Estimated by a model fitted to DFT

| Compound | Space group | Case | Method | Result |
|---|---|---|---|---|
| 4H-SiC | P63mc | P on the C site paired with Ti in place of one C atom | estimated HSE06 | pair binding energy at total charge +3 -0.48 eV |
| monoclinic HfO2 | P21/c | substitutional carbon on the oxygen sublattice paired with an iron interstitial | ML-estimated HSE06 | binding energy (positive if they attract) (Fermi level at the host's own trapped hole's level) -4.3 eV |